Estimates for ideal, clean interfaces

surrogate r2SCAN+rVV10 gives P-3m1 TiTe2(0001) on Fm-3m BaS(100) (remark: this method failed a lab check: work of separation) a work of separation W_sep of 0.38 J/m2.
surrogate r2SCAN+rVV10 gives a film of cubic Co2MnSi(110) on CaFe2O4-type SrIn2O4(001) (remark: this method failed a lab check: work of separation) a work of separation W_sep of 1.53 J/m2.